Zr10Sn7 in P-42c, No. 112 / ML-r²SCAN / K0 110 GPa